Estimates from a network trained on simulations for real and hypothetical materials

ML-r²SCAN predicts that a neutral Si vacancy in Os₃Si in Pm3̄m, #221 (Si-rich conditions) has a defect formation energy of 1.98 eV.
ML-r²SCAN+rVV10 gives a neutral Se vacancy in MgCdZn₂Se₄ in I4̄2m, #121 (Se-rich conditions) a defect formation energy of 3.49 eV.